Machine-learning estimates, not calculations

With ML-predicted HSE06, we obtain for a complex of a substitutional Pt impurity and vanadium at an interstitial site in Si (remark: shallow levels aren't counted) a (2+/+) level relative to the valence band maximum of 0.04 eV.
With ML-estimated HSE06, we obtain for the ($\mathrm{Y_{Ti}}$–$\mathrm{Zn_{Ti}}$) defect complex in anatase TiO$_{2}$ in I4$_{1}$/amd, no. 141 (remark: shallow levels aren't counted) a (+/0) level relative to the valence band maximum of 0.91 eV.
Calculations on the ($\mathrm{Sc_{Zn}}$–$\mathrm{H_{i}}$) defect complex in ZnO with estimated HSE06 (remark: shallow levels aren't counted) yield a (2+/0) level relative to the valence band maximum of 2.5 eV.
Calculations on Ni-vacancy-assisted migration of Ni-site F in Ni with ML-estimated r²SCAN yield a migration barrier of 0.98 eV.
With ML-HSE06, we obtain for Mg on Ga's site next to Mn on Ga's site in beta-Ga2O3 in C2/m (remark: shallow levels aren't counted) a (−/2−) level relative to the valence band maximum of 3.29 eV.
With surrogate HSE06, we obtain for the ($\mathrm{Mg_{Si}}$–$\mathrm{F_{i}}$) defect complex in 4H-SiC (remark: shallow levels aren't counted) a donor ionization energy (+/0) of 2.62 eV.
With ML-estimated HSE06, we obtain for C on N's site next to Sn on Al's site in wurtzite AlN in P63mc an E$_{b}$ for Fermi level at the valence band maximum (positive if bound) of -0.84 eV.
Calculations on the ($\mathrm{Zr_{Ge}}$–$\mathrm{Cu_{i}}$) defect complex in Ge with ML-predicted HSE06 yield an E$_{b}$ for Fermi level at the valence band maximum (positive if bound) of 0.2 eV.
Calculations on Cu on Al's site next to Ni on Al's site in θ-Al2O3 in C2/m with surrogate HSE06 yield an E$_{b}$ for ($\mathrm{Cu_{Al}}$-$\mathrm{Ni_{Al}}$)′′ formed from $\mathrm{Cu_{Al}}$′ + $\mathrm{Ni_{Al}}$′ (positive if bound) of -0.16 eV.
Calculations on Be on Ga's site next to Cd on Ga's site in zinc-blende GaAs in F-43m with ML-HSE06 yield an E$_{b}$ for ($\mathrm{Be_{Ga}}$-$\mathrm{Cd_{Ga}}$)′′ formed from $\mathrm{Be_{Ga}}$′ + $\mathrm{Cd_{Ga}}$′ (positive if bound) of -0.24 eV.
Calculations on Ru hopping between interstitial positions in zincblende ZnS (q = +1) with estimated HSE06 yield a migration barrier of 0.92 eV.
With ML-HSE06, we obtain for In on Hf's site next to Na on Hf's site in monoclinic HfO2 in P21/c an E$_{b}$ for ($\mathrm{In_{Hf}}$-$\mathrm{Na_{Hf}}$)′′ formed from $\mathrm{In_{Hf}}$′ + $\mathrm{Na_{Hf}}$′ (positive if bound) of 0.29 eV.
Calculations on the ($\mathrm{Na_{Si}}$–$\mathrm{K_{i}}$) defect complex in α-quartz SiO$_{2}$ in P3$_{2}$21, no. 154 with ML-HSE06 yield an E$_{b}$ for Fermi level at the valence band maximum (positive if bound) of -0.15 eV.
Calculations on Al on Ga's site next to Ge on Zn's site in InGaZnO4 in P2/m (an ordered alloy) with estimated HSE06 yield an E$_{b}$ for neutral defects (positive if bound) of -0.02 eV.
Calculations on the ($\mathrm{N_{As}}$–$\mathrm{Nb_{B}}$) defect complex in cubic BAs in F-43m, no. 216 with ML-predicted HSE06 (remark: shallow levels aren't counted) yield a (2+/+) level relative to the valence band maximum of 0.16 eV.
With ML-estimated r²SCAN, we obtain for Sc migration by the vacancy mechanism in NiSi2 in Fm-3m (fluorite-type, on Si's site, paired with a vacancy of Si) a migration barrier of 1.93 eV.
With ML-predicted HSE06, we obtain for In on Hf's site next to Sr on Zr's site in HfZrO4 in Pc (an ordered alloy) an E$_{b}$ for Fermi level at the host's own trapped hole's level (positive if bound) of 0.28 eV.
Calculations on the ($\mathrm{La_{Ge}}$–$\mathrm{Be_{i}}$) defect complex in tetragonal GeO$_{2}$ with surrogate HSE06 yield an E$_{b}$ for Fermi level at the conduction band minimum (positive if bound) of 1.16 eV.
With ML-r²SCAN, we obtain for Ag hopping between interstitial positions in zircon-type ZrSiO$_{4}$ (q = 0) a migration barrier of 0.07 eV.
With ML-predicted r²SCAN, we obtain for Mo hopping between interstitial positions in ordered zincblende In$_{0.5}$Ga$_{0.5}$As (q = +1) a migration barrier of 0.64 eV.
Calculations on the ($\mathrm{Mg_{B}}$–$\mathrm{Mn_{B}}$) defect complex in hexagonal BN with ML-HSE06 (remark: shallow levels aren't counted) yield a (2+/+) level relative to the valence band maximum of 0.39 eV.
With surrogate HSE06, we obtain for the ($\mathrm{C_{Ce}}$–$\mathrm{Cr_{i}}$) defect complex in ceria (CeO$_{2}$) in Fm-3m, no. 225 an E$_{b}$ for ($\mathrm{C_{Ce}}$-$\mathrm{Cr_{i}}$)′ formed from $\mathrm{C_{Ce}}$′′ + $\mathrm{Cr_{i}}^{•}$ (positive if bound) of 2.79 eV.
With ML-predicted HSE06, we obtain for the ($\mathrm{Cd_{Mg}}$–$\mathrm{Va_{O}}$) defect complex in MgO an E$_{b}$ for ($\mathrm{Cd_{Mg}}$-$\mathrm{Va_{O}}$)$^{••}$ formed from $\mathrm{Cd_{Mg}}^{×}$ + $\mathrm{Va_{O}}^{••}$ (positive if bound) of 0.36 eV.
With estimated HSE06, we obtain for the ($\mathrm{Ca_{Zn}}$–$\mathrm{Na_{Zn}}$) defect complex in ZnSe an E$_{b}$ for ($\mathrm{Ca_{Zn}}$-$\mathrm{Na_{Zn}}$)$^{×}$ formed from $\mathrm{Ca_{Zn}}^{×}$ + $\mathrm{Na_{Zn}}$′ + h⁺ (positive if bound) of 0.08 eV.
Calculations on the ($\mathrm{Ta_{Be}}$–$\mathrm{N_{i}}$) defect complex in wurtzite BeO with surrogate HSE06 (remark: shallow levels aren't counted) yield a (4+/3+) level relative to the valence band maximum of 0.15 eV.
With ML-predicted HSE06, we obtain for the ($\mathrm{F_{O}}$–$\mathrm{Se_{O}}$) defect complex in cubic In$_{2}$O$_{3}$ an E$_{b}$ for Fermi level in the middle of the gap (positive if bound) of 0.15 eV.
With ML-estimated HSE06, we obtain for the ($\mathrm{Ge_{C}}$–$\mathrm{Pd_{C}}$) defect complex in diamond (C) an E$_{b}$ for ($\mathrm{Ge_{C}}$-$\mathrm{Pd_{C}}$)$^{•}$ formed from $\mathrm{Ge_{C}}^{×}$ + $\mathrm{Pd_{C}}^{•}$ (positive if bound) of 0.07 eV.
With ML-HSE06, we obtain for Al on Zr's site next to interstitial Fe in monoclinic ZrO2 in P21/c (remark: shallow levels aren't counted) a (3+/2+) level relative to the valence band maximum of 0.36 eV.
Calculations on the ($\mathrm{Cl_{N}}$–$\mathrm{Mn_{Ga}}$) defect complex in GaN with estimated HSE06 yield an E$_{b}$ for ($\mathrm{Cl_{N}}$-$\mathrm{Mn_{Ga}}$)$^{•}$ formed from $\mathrm{Cl_{N}}^{••}$ + $\mathrm{Mn_{Ga}}$′ (positive if bound) of 1.49 eV.
Calculations on the ($\mathrm{Sn_{In}}$–$\mathrm{W_{In}}$) defect complex in InP with ML-predicted HSE06 (remark: shallow levels aren't counted) yield a (4+/3+) level relative to the valence band maximum of 0.04 eV.
Calculations on the ($\mathrm{Sn_{Si}}$–$\mathrm{N_{i}}$) defect complex in zincblende Si$_{0.5}$Ge$_{0.5}$ in F-43m, no. 216 (chemically ordered alloy) with estimated HSE06 yield an E$_{b}$ for ($\mathrm{Sn_{Si}}$-$\mathrm{N_{i}}$)$^{•}$ formed from $\mathrm{Sn_{Si}}^{×}$ + $\mathrm{N_{i}}^{•}$ (positive if bound) of 0.13 eV.
With estimated HSE06, we obtain for the ($\mathrm{Lu_{W}}$–$\mathrm{Ti_{W}}$) defect complex in 2H-WSe$_{2}$ in P6$_{3}$/mmc, no. 194 (remark: shallow levels aren't counted) a (+/0) level relative to the valence band maximum of 0.07 eV.